Learned estimates of DFT results for known or invented materials (not first-principles results):

According to ML-r2SCAN, PbYO2 in R-3m has a D(E$_{F}$) of 0.120 per eV per atom.